Surrogate-model predictions

ML-predicted r2SCAN predicts that migration of the Ru_Si–V_Si pair in 4H-silicon carbide (q = -2) has a migration barrier of 3.69 eV.